Machine-learning estimates for materials that may not exist

[ML-r2SCAN with HSE06's shift] a-La–Zr–Si–O (14.3 at.% La, 13.9 at.% Zr, 7.5 at.% Si and 64.3 at.% O) (remark: a learned potential made the glass; this method failed a lab check): estimated Tauc gap = 5.4 eV
[ML-r2SCAN] ScO(OH) (scandium oxyhydroxide) (R-3m): mean electron mass = 1.5 electron masses
[ML-r2SCAN] Hf2Zn3BiRu9Pt9 (P4/m): bulk modulus = 234 GPa
[ML-r2SCAN] HfSnO4 (C2/c): static permittivity = 20
[ML-r2SCAN] strontium tantalum oxide SrTa6O16 (Cm): hole mass = 4 m_e
[ML-r2SCAN+rVV10 with HSE06 band edges] I4/m Nb5Se4(100) on Pnma GdAlO3(100), fit 3 (remark: this method failed a lab check; 4f levels left out): electron barrier = 2.8 eV
[ML-r2SCAN] intermetallic Sc4CoNi2Pd (Pmm2): bulk modulus = 107 GPa
[ML-r2SCAN+U] sodium lead chloride Na2Pb3Cl8 (P63/mmc) (remark: without LO-TO splitting): top optical phonon = 240 cm⁻¹
[ML-r2SCAN] a-Si–Ca–La–O–N (26.1 at.% Si, 6.3 at.% Ca, 4.8 at.% La, 56.4 at.% O and 6.3 at.% N) (remark: a learned potential made the glass): static dielectric constant = 8
[ML-r2SCAN+rVV10] potassium strontium thorium sulfide K2SrThS4 (P2/m): mean electron mass = 0.8 electron masses
[ML-r2SCAN] Sr2Y2Sc8AlNi10 (P63mc): bulk modulus = 71 GPa
[ML-r2SCAN] Ta (tantalum) (Im-3m), dilute Al impurity: heat of solution from its element = -0.4 eV
[ML-r2SCAN] Au dissolved in Al at 650 K: free energy of segregation to grain boundaries = -0.4 eV
[ML-r2SCAN+rVV10] K2Mg3Te4 (P1): bulk modulus = 20 GPa
[ML-RPBE] ScPtSn (Pnma), (101) surface: adsorption energy of H by RPBE = -0.3 eV
[ML-r2SCAN with HSE06 band edges] Cu2ZnSiSe2S2 (C2), Cl on S's site (remark: further charges may be stable): transition level above valence band (0/-1) = 1.9 eV
[ML-r2SCAN] vanadium gallium carbide V3GaC (Cmcm), (011)-oriented surface: surface energy = 2.4 J/m²
[ML-r2SCAN] Co (Fm-3m), dilute Ge solute: heat of solution from its element = -0.4 eV
[an ML model of a dielectric-dependent hybrid with spin–orbit coupling] junction between β-Al0.75Ga1.25O3 and β-AlIn0.5Ga0.5O3 grown on β-Al0.75Ga1.25O3(001) (remark: this method failed a lab check): electron barrier from the first layer into the second = -0.6 eV
[ML-PBEsol] LaZrSbO6 (Pna21): bulk modulus = 155 GPa
[ML-r2SCAN+rVV10] cesium yttrium neptunium sulfide Cs4YNp3S8 (R-3m): mean lattice thermal conductivity with one isotope of each element at 300 K by the Boltzmann equation in r2SCAN = 2.7 W/(m K)
[ML-r2SCAN] Mg15Al4Te8As18 (P2221), neutral vacant magnesium site (VMg), Mg-rich: defect formation energy = 3.3 eV
[ML-HSE06 with spin–orbit coupling] junction between In0.125Ga0.875As0.0625P0.9375 and AlAs0.75P0.25 grown on Al0.8125Ga0.1875As(110) (remark: this method failed a lab check): electron barrier from the first layer into the second = -0.1 eV
[ML-r2SCAN+rVV10 with HSE06 band edges] RbGeI3(100)/cubic CdSe(110) heterointerface: valence offset (film less substrate) = 1.3 eV